# Surrogate-model predictions for possibly hypothetical materials

amorphous La0.46Si0.29Ta0.25O1.895; ML-r2SCAN meta-GGA (remark: a learned potential made the glass); predicted gap with tail states: 4.2 eV
Cd5OSe4 (space group P-6c2, #188); ML-r2SCAN meta-GGA; bulk modulus: 59 GPa
amorphous TiSiOxNy (Ti:Si = 53:47, O:N = 88:12); an ML model of a learned potential; density: 3.2 g/cm³
Al6Ru5Pt (space group C2/m); ML-r2SCAN meta-GGA; shear modulus: 122 GPa
Si (111) with a FeSn overlayer; ML-r2SCAN meta-GGA; interface energy: 1.2 J/m²
film of Ru (0001) on WC-ended W2C (110) (ζ-Fe2N type); ML-r²SCAN+rVV10 (remark: this method failed a lab check); work of separation: 5.0 J/m²
1L-MoS2 on a Cr (110) electrode; ML-r²SCAN+rVV10; unrelaxed work of separation: 2.1 J/m²
Al0.6Si0.4O1.7/InGaP2 heterojunction; ML-r²SCAN with hybrid band edges (remark: a learned potential made the glass; this method failed a lab check); electron barrier: 3.1 eV
RuPuMg2O6 (space group P-1, #2); ML-r2SCAN meta-GGA; shear modulus: 68 GPa
monolayer HfS2 on IrO2(110); ML-r²SCAN+rVV10 with HSE06 band edges (remark: this method failed a lab check); electron barrier: 1.0 eV
Ag3CuCdNa4Br8Cl3 (space group Cm, #8); ML-r²SCAN+U+rVV10; electron effective mass: 10 m_e
AcLuK2Se4 (space group P-3m1, #164); ML-r²SCAN+rVV10; formation energy: -2.0 eV/atom
Tl2Te3 (space group C2/c), Te on Tl's site, in the growth that favours it most; ML-r²SCAN+rVV10 with HSE06 band edges (remark: further charges may be stable); formation energy with Fermi level in mid gap: 0.6 eV
amorphous Sb0.11Te0.52Se0.37; ML-r²SCAN+D3 (remark: a learned potential made the glass); predicted gap without tail states: 0.9 eV
Sr2O2(010) surface (space group Fdd2, #43); ML-r²SCAN+rVV10; surface energy: 0.8 J/m2
amorphous Zr0.31Hf0.27Ti0.22Y0.2O1.9; ML-r²SCAN+rVV10 (remark: a learned potential made the glass); formation energy: -3.7 eV/atom